Calculated results with some random noise added

We ran approximate HSE06 on the B-vacancy pair (B_Si–Va_Si) in silicon (Si) and found that its pairing energy (E_F at midgap, positive if bound) is 0.42 eV. We ran approximate HSE06 on the B-S pair (B_Ge–S_Ge) in germanium (Ge) and found that its pairing energy (B_Ge (q = -1) + S_Ge (q = +1) → (B_Ge-S_Ge) (q = 0), positive if bound) is 0.44 eV. When diffusion of interstitial Ru in garnet YAG (q = +1, unpaired electrons: 1) is calculated with approximate r2SCAN, the barrier to migration in the [1 1 1] direction is 1.1 eV. We ran approximate HSE06 on the Al-Ge pair (Al_C–Ge_C) in cubic carbon (C) (Fd-3m) and found that its pairing energy (Al_C (q = 0) + Ge_C (q = 0) → (Al_C-Ge_C) (q = 0), positive if bound) is -0.79 eV.